A fitted model's guesses for known or invented materials (not calculations):

ML-r2SCAN and HSE06 run on Y3Sc2Al3Sb2O16 (space group #2) finished: εs = 20.4